Learned estimates of DFT results for known or invented materials (not simulated directly).

With ML-RPBE, we obtain for the LaZrP₂ (0001) surface (R-3m, rhombohedral) an E_ads of CO (RPBE) of -1.3 eV.
With an ML model of the study of adsorption in HSE06 (starting from r2SCAN's structures), we obtain for the BaB₃C₂N (201) surface (Pmma, orthorhombic) an energy of nitrogen adsorption with the Heyd–Scuseria–Ernzerhof (HSE06) functional of 0.4 eV.
Calculations on the Pt₂Sb₃Se (0001) surface (P-3m1, trigonal) with ML-r2SCAN yield an O adsorption energy (r2SCAN) of 1.4 eV.
Calculations on the Zr₃P₄ (201) surface (Cmmm, orthorhombic) with ML-RPBE yield an adsorption energy of atomic hydrogen at the GGA-RPBE level of 0.1 eV.
Calculations on the ordered FeGa₁.₅Al₂.₅ (110) surface (Cmcm, orthorhombic) with ML-RPBE yield an adsorption energy of atomic carbon at the GGA-RPBE level of 2.3 eV.
Calculations on the (10-1) surface of Si4As2O11 (P1) with an ML model of the study of adsorption in HSE06 (starting from r2SCAN's structures) yield an energy of hydrogen adsorption with the Heyd–Scuseria–Ernzerhof (HSE06) functional of 0.7 eV.
With ML-r2SCAN, we obtain for the La₂Ir₃In (10-11) surface (R-3m, rhombohedral) an E_ads of NH₃ (r2SCAN) of -1.0 eV.
Calculations on the VAl₃B₈ (0001) surface (P6/mmm, hexagonal) with ML-r2SCAN yield an E_ads of CO (r2SCAN) of -1.2 eV.
With ML-r2SCAN, we obtain for the SrMgAg₄ (110) surface (F-43m, cubic) a H adsorption energy (r2SCAN) of -0.3 eV.
Calculations on the (110) surface of MnCoRh6 (P4/mmm) with ML-RPBE yield an adsorption energy of atomic oxygen at the GGA-RPBE level of 0.1 eV.
Calculations on the ScV₁₃CN₄ (210) surface (F-43m, cubic) with ML-r2SCAN yield a N adsorption energy (r2SCAN) of -3.1 eV.
Calculations on the (10-14) surface of Sc16Sn7GeSe8 (R-3m) with an ML model of the study of adsorption in HSE06+D4 (starting from r2SCAN's structures) yield a NH₃ adsorption energy (HSE06+D4) of -1.0 eV.